Estimates for ideal, clean interfaces

estimated r2SCAN+rVV10 gives a film of bcc W(110) on Al(111) a work of separation of 4.3 J/m².
estimated r2SCAN+rVV10 predicts that R-3m Y2C(10-14) on P6/mmm NbAu2(10-11) has a work of separation of 2.8 J/m².
estimated r2SCAN+rVV10 predicts that Pnma ZrPtGe(101) on Immm Ti3B4(001) has a work of separation of 3.1 J/m².
estimated r2SCAN+rVV10 gives a film of Ni2In3(0001) on MgB2(10-10) a work of separation of 2.2 J/m².
estimated r2SCAN+rVV10 predicts that a film of Cr3C(001) on NiSi(001) has a work of separation of 5.3 J/m².
estimated r2SCAN+rVV10 predicts that a film of NdGa2(0001) on TiSi2(111) [Fddd] has a work of separation of 2.6 J/m².
estimated r2SCAN+rVV10 predicts that a film of Ti3B4(001) on AgGaSe2(101) (remark: this method failed a lab check: work of separation) has a work of separation of 2.2 J/m².
estimated r2SCAN+rVV10 gives a film of BaNb4O6(001) on YSb(100) a work of separation of 1.5 J/m².
estimated r2SCAN+rVV10 predicts that P-3m1 SrZn2As2(10-11) on Pm-3m BaSnO3(100) has a work of separation of 1.6 J/m².
estimated r2SCAN+rVV10 gives C2/m Ni3Sn4(100) on Im-3m Fe(111) a work of separation of 3.7 J/m².
estimated r2SCAN+rVV10 gives P6/mmm NdGa2(0001) on P6/mmm NbAu2(10-11) a work of separation of 3.1 J/m².
estimated r2SCAN+rVV10 predicts that a film of Pt2B(0001) on GeF2(101) (remark: this method failed a lab check: work of separation) has a work of separation of 1.2 J/m².
estimated r2SCAN+rVV10 gives a film of ScSe(100) on KYS2(10-11) (remark: this method failed a lab check: work of separation) a work of separation of 0.4 J/m².
estimated r2SCAN+rVV10 gives a film of TbHg(100) on Li2PdO2(001) (remark: this method failed a lab check: work of separation) a work of separation of 2.6 J/m².
estimated r2SCAN+rVV10 gives a film of LiF(100) on PtGeSe(100) a work of separation of 0.4 J/m².
estimated r2SCAN+rVV10 gives P63/mmc Hf(0001) on F-43m SiC(110) (remark: this method failed a lab check: work of separation) a work of separation of 4.7 J/m².
estimated r2SCAN+rVV10 predicts that a film of BaMoO3(110) on Ba3MgNb2O9(11-20) (remark: this method failed a lab check: work of separation) has a work of separation of 2 J/m².
estimated r2SCAN+rVV10 gives a film of Ti2GaN(0001) on Mg4Ta2O9(0001) (remark: this method failed a lab check: work of separation) a work of separation of 2.5 J/m².
estimated r2SCAN+rVV10 predicts that a film of Co2B(101) on Ho(0001) has a work of separation of 4.1 J/m².
estimated r2SCAN+rVV10 gives P6/mmm AlB2(10-11) on Pnma CaZrO3(001) (remark: this method failed a lab check: work of separation) a work of separation of 1.4 J/m².
estimated r2SCAN+rVV10 predicts that a film of Ag2F(01-11) on CuCl(110) (remark: this method failed a lab check: work of separation) has a work of separation of 0.7 J/m².
estimated r2SCAN+rVV10 predicts that a film of WB(112) on YGe3(010) has a work of separation of 2.9 J/m².
estimated r2SCAN+rVV10 gives a film of Ba3SnO(100) on YRh2(100) a work of separation of 2.5 J/m².
estimated r2SCAN+rVV10 gives Ni(111) on Nb2O5(110) (B-type pentoxide structure) (remark: this method failed a lab check: a work of adhesion's change between two substrates) a work of separation of 1.3 J/m².
estimated r2SCAN+rVV10 gives Cmcm MgTi2O5(001) on R-3c Al2O3(01-12) a work of separation of 1.8 J/m².
estimated r2SCAN+rVV10 predicts that a film of Pd3Sn(110) on MgAl2O4(100) (remark: this method failed a lab check: work of separation) has a work of separation of 1.3 J/m².
estimated r2SCAN+rVV10 gives a film of TiIr3(110) on BaO(100) (remark: this method failed a lab check: work of separation) a work of separation of 1.4 J/m².
estimated r2SCAN+rVV10 predicts that a film of SrMg(100) on ZrSi2(010) has a work of separation of 2.3 J/m².
estimated r2SCAN+rVV10 gives the interface between Y(0001) and SrF2(110) (fluorite type) (remark: this method failed a lab check: a work of adhesion's change between two substrates) a work of separation of 0.8 J/m².
estimated r2SCAN+rVV10 predicts that a film of MgAu(100) on K2SO4(001) (remark: this method failed a lab check: work of separation) has a work of separation of 0.3 J/m².
estimated r2SCAN+rVV10 gives a film of SrNb4O6(001) on LaOF(101) (remark: this method failed a lab check: work of separation) a work of separation of 1 J/m².
estimated r2SCAN+rVV10 predicts that a film of Li(110) on MgAu(111) has a work of separation of 2.1 J/m².